Compound & Symmetry & Method & Electrical resistivity at 300 K [uOhm cm] \\
\hline
Sc3ZrC4 & Cmmm & ML-r²SCAN & 16 \\
CaAu2In2 & R-3m & ML-r²SCAN & 16 \\
TaMo3 & P4/mmm & ML-PBEsol+SOC & 5 \\
BeRuBi & F-43m & ML-r²SCAN & 28 \\
SrMgAuSi2 & I-4m2 & ML-r²SCAN & 15 \\
Y2Lu10PC3N8 & R3 & ML-r²SCAN & 46 \\
Hf6TiN8 & Fm-3m & ML-PBEsol & 17 \\
Hf4Al3 & P6/mmm & ML-r²SCAN & 19 \\
TaCrP & P21212 & ML-r²SCAN & 100 \\
Nb5Ge3BiP2 & P-62m & ML-r²SCAN & 60 \\
VMnPd2 & Cm & ML-r²SCAN & 26 \\
Zr9C4O2 & P-3c1 & ML-PBEsol & 72 \\
Ti6Ni17Ge7 & I4mm & ML-r²SCAN & 98 \\
Sc6V3Bi3C5 & Cmcm & ML-PBEsol & 60 \\
Ta7TiNb3Al21 & I4/mmm & ML-PBEsol+SOC & 29 \\
Ti3TaN & Pm-3m & ML-PBEsol & 23 \\
Zr5Ge3 & P63/mcm & ML-r²SCAN & 40 \\
ScZn5 & P6/mmm & ML-PBEsol+SOC & 17 \\
La7Zn2In9Pd2Rh12 & F-43m & ML-r²SCAN & 85 \\
Fr2Th3S6 & C2/m & ML-r²SCAN & 139 \\
LiLuZn3Ni2Rh8 & P-6m2 & ML-PBEsol & 26 \\
GdLu2Sn14 & F-43m & ML-r²SCAN & 76 \\
Y3AlSi5 & I41md & ML-PBEsol & 36 \\
Zr4Sc8AlSn3N4 & Cmcm & ML-r²SCAN & 63 \\